Wherever a method is named below, the value is a machine-learned estimate of what it would give, not a calculation or measurement. Some random noise has been added.

For an extra Co atom between lattice sites at the interface of Si(110) with an overlayer of Rh2Si (remark: an idealized interface), the dopant segregation energy (positive if the dopant prefers the semiconductor interior to every interface site) expected from surrogate r2SCAN is -2.0 eV.
Within the surrogate r2SCAN approximation, the segregation energy (best interface site versus semiconductor bulk, negative values favour pile-up) for Hf at an interstitial site where ScSb meets Ge(001) (remark: an idealized interface) takes the value about -2.7 eV.
Turning to a single C interstitial at the interface between Pd5B2 and Si(111) (remark: an idealized interface), the surrogate r2SCAN best-site segregation energy (interface minus semiconductor interior) amounts to about -1.26 eV.
Here the bulk-to-interface transfer energy (dopant energy at the best interface site minus that in the semiconductor) for the Ru interstitial at the buried interface of V3Ge-covered Si(110) (remark: an idealized interface) is given by surrogate r2SCAN as about -2.5 eV.
Note that the surrogate r2SCAN dopant segregation energy (best interface site relative to the semiconductor interior, negative if the interface is preferred) for a single O interstitial at the junction of Y3Si5 (AlB2 type with ordered vacancies) and SiGe(001) (remark: an idealized interface) is -1.3 eV.
Next is a single Cr interstitial at the boundary between Ge(110) and a film of Zr5Si3 (remark: an idealized interface), where surrogate r2SCAN puts the dopant segregation energy (best interface site relative to the semiconductor interior, negative if the interface is preferred) at -3.22 eV.
Q: What is the surrogate r2SCAN interface segregation energy (lowest-energy interface site minus semiconductor bulk site) for substitutional Al at the junction of Ti2N (relaxed from COD 1100031) and Si(001) (remark: an idealized interface)? A: about -1.0 eV.
